Compound  Symmetry  Theory  Result
monoclinic thallium neodymium uranium oxide (TlNd2UO6)  #14  ML-r²SCAN and HSE06  high-frequency relative permittivity 4.35
half-Heusler DyPdBi  -  ML-r2SCAN meta-GGA  high-frequency relative permittivity 19.9
MgAs2O6  P-31m  ML-HSE06 hybrid DFT  high-frequency relative permittivity 3.34
orthorhombic Mn2SiS4  #62  ML-r2SCAN meta-GGA  high-frequency relative permittivity 6.14
triclinic Mg(BC4N4)2·6H2O  #2  ML-r2SCAN meta-GGA  ε∞ (r2SCAN) 2.39
NaLa2RuO6  P21/c  ML-r²SCANh  high-frequency relative permittivity 4.80
Na8P2S  C2/m  ML-r2SCAN meta-GGA  high-frequency relative permittivity 5.52
monoclinic gallium aluminum telluride (GaAl2Te3)  #12  ML-r2SCAN meta-GGA  ε∞ (r2SCAN) 7.23
tetragonal Be2Cu2CoO2Se2  #139  ML-r²SCAN and PBEsol+U  high-frequency relative permittivity 9.8
monoclinic FeSn(PO4)2  #11  ML-HSE06 hybrid DFT  high-frequency relative permittivity 2.93
CsPO3  Cmce  ML-r2SCAN meta-GGA  ε∞ (r2SCAN) 2.34
Ba2SeTe  R-3m  ML-HSE06 hybrid DFT  high-frequency relative permittivity 4.99
monoclinic Mn6Br4O3F2  #8  ML-HSE06 hybrid DFT  high-frequency relative permittivity 3.58
rhombohedral Ag2BeSiTe4  #148  ML-r²SCAN and PBEsol+U  high-frequency relative permittivity 10.0
orthorhombic copper antimony ditelluride  #62  ML-r2SCAN meta-GGA  high-frequency relative permittivity 20.9
orthorhombic yttrium gallium oxide (Y4Ga6O15)  #46  ML-r²SCANh  high-frequency relative permittivity 3.58
cubic barium niobium fluoride (BaNbF7)  #205  ML-HSE06 hybrid DFT  high-frequency relative permittivity 2.48
trigonal manganese indium aluminum fluoride (MnInAlF6)  #149  ML-r²SCAN+U and HSE06  high-frequency relative permittivity 2.33
Na5Nd4Ti4O16F  I-4  ML-r2SCAN meta-GGA  ε∞ (r2SCAN) 4.11
monoclinic SrZr(TaO4)2  #12  ML-HSE06 hybrid DFT  high-frequency relative permittivity 3.54
rhombohedral Na6O(PtO3)2  #166  ML-r2SCAN meta-GGA  ε∞ (r2SCAN) 4.24
orthorhombic SnOF2  #29  ML-r²SCAN and r²SCAN+rVV10  high-frequency relative permittivity 3.00
rhombohedral aluminum selenide (Al7Se10)  #155  ML-r2SCAN meta-GGA  high-frequency relative permittivity 5.19
orthorhombic calcium zinc selenide (Ca2ZnSe3)  #44  ML-r2SCAN meta-GGA  ε∞ (r2SCAN) 4.61
monoclinic lutetium tungsten oxide (Lu2WO6)  #15  ML-HSE06 hybrid DFT  high-frequency relative permittivity 4.16
monoclinic C4H8Cl3GaO  #11  ML-r2SCAN meta-GGA  high-frequency relative permittivity 2.44
orthorhombic hafnium tantalum oxide (HfTa2O7)  #52  ML-r2SCAN meta-GGA  high-frequency relative permittivity 4.76
orthorhombic lutetium titanium oxide (Lu4TiO8)  #36  ML-HSE06, on the structure from PBE0  electronic contribution to the relative permittivity at the HSE06 level 3.70
monoclinic CrGa3FeAsO10  #9  ML-r²SCAN+U and HSE06  high-frequency relative permittivity 4.28
monoclinic potassium gadolinium lutetium oxide (K2GdLuO8)  #12  ML-r²SCANh  high-frequency relative permittivity 2.84
W3Se2S4  P-6m2  ML-HSE06 hybrid DFT  high-frequency relative permittivity 10.3
rhombohedral GdSc3(BO3)4  #155  ML-r²SCAN+U and HSE06  high-frequency relative permittivity 3.25